Properties predicted by machine learning for known or invented materials:

| Compound | Symmetry | Method | Plasma frequency [eV] |
|---|---|---|---|
| orthorhombic Y₆MgSc₂Pd₃ | Pmma | ML-r²SCAN | 1.93 |
| monoclinic ZrSnSb₂Pt₁₂Au₂ | C2 | ML-r²SCAN | 2.98 |
| tetragonal ordered RuAl₀.₅Ga₀.₅ | P4/mmm | ML-r²SCAN | 7.20 |
| kappa-phase Hf₉Mo₄Ge | - | ML-r²SCAN | 1.82 |